{"compound": "InOs₃Y₄ (130) surface", "space_group": "Cmmm", "method": "ML-DFT (r2SCAN)", "surface energy σ [J/m2]": 1.38}
{"compound": "Ba3Ti2Ge(BO3)6", "space_group": "P-1", "method": "ML-HSE06, on the structure from r2SCAN", "high-frequency dielectric constant (HSE06)": 3.29}
{"compound": "amorphous Ge–Sb (13 at.% Ge and 87 at.% Sb)", "method": "ML-r2SCAN+rVV10", "remark": "a learned potential made the glass", "mass density (ρ) [g/cm³]": 5.99}
{"compound": "gold in copper at 900 K", "method": "ML-DFT (r2SCAN)", "grain-boundary segregation free energy ΔG_seg [eV]": -0.32}
{"compound": "Ca6Bi2AsP", "space_group": "P21/c", "system": "O on P's site", "method": "ML-hybrid DFT (HSE06)", "remark": "further charges may be stable", "(0/-1) level relative to the valence band maximum [eV]": 1.53}
{"compound": "AuBi₂LiS₄", "space_group": "Pnma", "method": "ML-r2SCAN and r2SCAN+rVV10", "ion-clamped dielectric constant": 9.4}
{"compound": "SrSnO₃ (001) deposited on hexagonal MoS₂ (0001)", "method": "ML-r2SCAN+rVV10 with HSE06 band edges", "ΔEv (SrSnO₃ relative to MoS₂) [eV]": -1.86}
{"compound": "Hf2As2WO12", "space_group": "Pbcn", "system": "(110) surface", "method": "ML-DFT (r2SCAN)", "surface energy σ [J/m2]": 0.85}
{"compound": "Bi₈Ge₇O₃₂PtRb₈", "space_group": "Cm", "method": "ML-DFT (r2SCAN)", "CBM effective mass [m0]": 2.9}
{"compound": "4H-SiC covered by Ba₀.₉Lu₀.₁O₁.₀₅", "method": "ML-r2SCAN with hybrid band edges", "remark": "a learned potential made the glass; this method failed a lab check", "electron barrier height [eV]": -0.49}
{"compound": "GeMgO₅SZn₃", "space_group": "P2₁/c", "system": "neutral Va(O), O-rich", "method": "ML-DFT (r2SCAN)", "defect formation enthalpy ΔHf [eV]": 3.92}
{"compound": "P63mc AlN(11-20) on Pnma BaSi2O5(100)", "method": "ML-r2SCAN+rVV10", "remark": "this method failed a lab check", "work of interfacial separation [J/m2]": 0.81}
{"compound": "interface between Be (0001) and δ-MoN-type MoN (0001)", "method": "ML-r2SCAN+rVV10", "remark": "this method failed a lab check", "work of separation (WoS) [J/m2]": 3.31}
{"compound": "Ca₂O₇Sb₂", "space_group": "Imma", "system": "C(Sb)", "method": "ML-hybrid DFT (HSE06)", "remark": "further charges may be stable", "(0/-1) level relative to the valence band maximum [eV]": 1.26}
{"compound": "junction between ZnSe and Ga₀.₆₂₅Al₀.₃₇₅As, strained to GaAs (001)", "method": "ML-HSE06 + spin-orbit coupling", "remark": "this method failed a lab check", "ΔEv (ZnSe relative to Al₀.₃₇₅Ga₀.₆₂₅As) [eV]": -0.74}
{"compound": "Hf₃Ir₂Zn", "space_group": "P4/mmm", "method": "ML-DFT (r2SCAN)", "plasma energy ħω_p [eV]": 4.25}